ML estimates for materials that may not exist (not calculations)

formula  space group  method  predicted bandgap [eV]
magnesium gold sulfide MgAu₂S₂  P4₁2₁2  ML-HSE06 hybrid DFT  2.5